Ag2ZnMnO4 (space group P2/c) by ML-PBEsol+U -> high-frequency relative permittivity 9.0
MgBi2S4 (space group Fd-3m) by ML-r²SCAN and HSE06 -> high-frequency relative permittivity 7.48
LiMg2GaS4 (space group P-1) by ML-HSE06 -> high-frequency relative permittivity 4.02
Rb2ZrCl6 (space group Fm-3m) by ML-HSE06 -> high-frequency relative permittivity 2.82
Y4Ni3HfO14 (space group C2/c) by ML-PBEsol+U -> high-frequency relative permittivity 10.5
Cs2AgNbS4 (space group Fddd) by ML-HSE06 -> high-frequency relative permittivity 3.78
FeInGaO4 (space group Cmcm) by ML-HSE06 -> high-frequency relative permittivity 3.99
YGaS3 (space group Cmc21) by ML-r2SCAN -> electronic dielectric permittivity εel (r2SCAN meta-GGA) 5.24